Machine-learning estimates, not calculations

When Fm3̄m potassium sulfide (110)/R3̄c lanthanum aluminate (101̄4) is calculated with ML-r2SCAN+rVV10, the work of separation is 0.74 J/m².
When Im3̄m sodium(100)/P6₃/mmc V₂GaC(0001) is calculated with ML-r2SCAN+rVV10, the work of separation is 1.4 J/m².
When F4̄3m cadmium sulfide (100)/Pnma strontium zirconate (101) is calculated with ML-r2SCAN+rVV10, the work of separation is 1.14 J/m².
When yttrium(0001)/dinickel silicide (101) is calculated with ML-r2SCAN+rVV10 (remark: this method has passed no lab check, and failed one on pairs that react), the work of separation is 3.63 J/m².
We ran ML-r2SCAN+rVV10 on Fddd RuGa₂(010)/R3̄ ZnPdF₆(0001) and found that its work of separation is 3.47 J/m².
We ran ML-r2SCAN+rVV10 on P4/nmm lanthanum fluorosulfide (101)/I4/mmm Sr₃Ti₂O₇(001) and found that its work of separation is 0.63 J/m².
We ran ML-r2SCAN+rVV10 on P-3m1 SiTe2(0001) on Fm-3m Pt(111) and found that its work of separation is 2.02 J/m².
We ran ML-r2SCAN+rVV10 on silver(001)/C-terminated Ti₃AlC(001) (remark: this method has passed no lab check, and failed one on pairs that react) and found that its work of separation is 2.03 J/m².
We ran ML-r2SCAN+rVV10 on I4/mmm lead tetrafluoride (001)/Fm3̄m thallium hexachloroplatinate (100) and found that its work of separation is 0.22 J/m².
When Cmcm sodium tetrafluoroaluminate (010)/R3̄m antimony telluride (0001) is calculated with ML-r2SCAN+rVV10, the work of separation is 0.22 J/m².
We ran ML-r2SCAN+rVV10 on Fm-3m NdS(100) on Im-3m Li(100) and found that its work of separation is 0.84 J/m².
We ran ML-r2SCAN+rVV10 on Pm3̄m TbHg(100)/R3̄m cuprous chromite (11̄02) (remark: this method failed a lab check: work of separation) and found that its work of separation is 2.45 J/m².
When R3̄c lanthanum aluminate (112̄0)/P2/c indium niobate (110) is calculated with ML-r2SCAN+rVV10, the work of separation is 2.17 J/m².
When Fm-3m Co2MnGe(110) on Pm-3m BaZrO3(110) is calculated with ML-r2SCAN+rVV10 (remark: this method failed a lab check: work of separation), the work of separation is 1.74 J/m².
When Pm3̄m FeCo(110)/I4̄2d copper indium sulfide (101) is calculated with ML-r2SCAN+rVV10 (remark: this method failed a lab check: work of separation), the work of separation is 2.12 J/m².
When P6̄2m Pt₂Ge(101̄1)/Fm3̄m copper(111) is calculated with ML-r2SCAN+rVV10, the work of separation is 3.07 J/m².